Surrogate-model predictions

Formula, Symmetry, System, Method, Result
sapphire (aluminium oxide), -, P–Si complex (P_Al–Si_Al), surrogate HSE06, complex binding energy (positive if bound) for P_Al^2- + Si_Al^1- ⇌ (P_Al–Si_Al)^3- 1.79 eV
HfO2, Pca21, In on Hf's site next to interstitial Cr, surrogate HSE06, complex binding energy (positive if bound) for In_Hf^1- + Cr_i^4+ ⇌ (In_Hf–Cr_i)^3+ 1.17 eV
4H-carborundum, -, Ni–O complex (Ni_i–O_i), ML-estimated HSE06, complex binding energy (positive if bound) for neutral pair from neutral constituents 1.17 eV